Estimated by a model fitted to DFT

cubic ZnS(100) deposited on Rh2O3(100)
functional: surrogate r2SCAN+rVV10
W_sep: 1.93 J/m^2

NbIr(101) deposited on Fe3Al2Si4(010)
functional: surrogate r2SCAN+rVV10
W_sep: 3.66 J/m^2

La4O4Se3(100) deposited on MgCN2(11-20)
functional: surrogate r2SCAN+rVV10
W_sep: 0.47 J/m^2

Ti5Si3(0001) deposited on Ge4As2Te7(0001)
functional: surrogate r2SCAN+rVV10
remark: this method failed a lab check: work of separation
W_sep: 2.42 J/m^2

PtS(100) deposited on CaCl2(100)
functional: surrogate r2SCAN+rVV10
W_sep: 0.5 J/m^2

Zr(0001) on top of HfC(001) (rock salt structure)
functional: surrogate r2SCAN+rVV10
remark: this method has passed no lab check, and failed one on pairs that react
W_sep: 3.08 J/m^2

TaSi2(0001) deposited on PbI2(0001) [4H polytype]
functional: surrogate r2SCAN+rVV10
remark: this method failed a lab check: work of separation
W_sep: 0.82 J/m^2

C2/m TiO(20-1) on C2/m CuAl(11-2)
functional: surrogate r2SCAN+rVV10
W_sep: 2.13 J/m^2

MnTiO3(10-14) deposited on MgTiO3(10-14)
functional: surrogate r2SCAN+rVV10
W_sep: 1.97 J/m^2

Nb2B3(111) deposited on Li(110)
functional: surrogate r2SCAN+rVV10
W_sep: 2.3 J/m^2

V2AlC(0001) deposited on ZnCN2(110)
functional: surrogate r2SCAN+rVV10
remark: this method failed a lab check: work of separation
W_sep: 2.2 J/m^2

Fm-3m Pb(110) on R-3m As(0001)
functional: surrogate r2SCAN+rVV10
W_sep: 0.53 J/m^2

Ag2O(110) deposited on rhombohedral Al2O3(01-12)
functional: surrogate r2SCAN+rVV10
W_sep: 1.44 J/m^2

Nb3Ge(111) deposited on Ta2C(01-11)
functional: surrogate r2SCAN+rVV10
W_sep: 3.77 J/m^2

Pt(111) on top of V2O5(001) (shcherbinaite structure)
functional: surrogate r2SCAN+rVV10
remark: this method failed a lab check: a work of adhesion's change between two substrates
W_sep: 0.7 J/m^2

TaSb2(10-1) deposited on Cu(110)
functional: surrogate r2SCAN+rVV10
W_sep: 1.9 J/m^2

NbB(010) deposited on ScPdSb(100)
functional: surrogate r2SCAN+rVV10
remark: this method failed a lab check: work of separation
W_sep: 2.82 J/m^2

TbAs(100) deposited on AgInO2(01-12)
functional: surrogate r2SCAN+rVV10
remark: this method failed a lab check: work of separation
W_sep: 1.23 J/m^2

Pt(111) on top of MgB2(10−11) (aluminium diboride structure)
functional: surrogate r2SCAN+rVV10
remark: this method has passed no lab check, and failed one on pairs that react
W_sep: 3.9 J/m^2

P-3m1 Sb2Te(0001) on Fm-3m Mg2Si(111)
functional: surrogate r2SCAN+rVV10
remark: this method failed a lab check: work of separation
W_sep: 0.72 J/m^2

YGa2(10-11) deposited on Al(111)
functional: surrogate r2SCAN+rVV10
W_sep: 1.79 J/m^2

K2PtS2(001) deposited on MgTe(10-10)
functional: surrogate r2SCAN+rVV10
W_sep: 0.26 J/m^2

Ag(110) deposited on SiO2(001) (I-42d)
functional: surrogate r2SCAN+rVV10
remark: this method failed a lab check: work of separation
W_sep: 1.21 J/m^2

ThN(100) deposited on tetragonal YSi2(001)
functional: surrogate r2SCAN+rVV10
W_sep: 2.1 J/m^2